Predictions of a model fitted to DFT for real and hypothetical materials

[an ML model of a dielectric-dependent hybrid + spin-orbit coupling] Pb0.5Ba0.5TiO3/KTaO3 heterojunction, (001) orientation, at the in-plane lattice constant of Sr0.5Ca0.5GeO3 (remark: this method failed a lab check): conduction band offset (KTaO3 relative to Ba0.5Pb0.5TiO3) = 0.1 eV